Estimates, from a fitted model

Each compound, then its ML-estimated static dielectric constant ε_s
Gd₂SiO₅ (C2/c, No. 15) is 12.6
Sr₆Mg₅Te₅O₂₆ is 12.2
AgZnVO₄ is 9.6
Hg₂Br₂O₇ is 11.5
DyTiSbTe₆ is 35.2
Ca₂EuTaTi₄O₁₄ is 63
Ni₀.₇Cd₀.₃O is 13.0
FeB₃H₃S₇ is 6.5
O₀.₉₉S₀.₀₁ is 3.98
AlSr₂(OH)₇ is 9.3
CoBi₂O₄ (P4/ncc, No. 130) is 19.5
Sm₃Fe(SO)₃ is 17.9
Cd2ZnMoO6 is 20.9
NaSb₄P₃O₁₈ is 9.2
Y2CN2O2 is 10.4
Cs2Pb3HgBr10 is 19.8
Gd3V6Ga4B3S30 is 9.4
LiSiH₆BrO₇ is 5.6
Na₀.₂₅Rb₀.₇₅I is 5.6
PrTaTe4 is 21.4
Dy₃Nb₀.₆₁Ta₀.₃₉O₇ is 21.8
Si₃Bi₂O₉ is 9.0
Ca₃Al₂Sb₄ is 18.2
Ag₂MoSe₄ is 8.3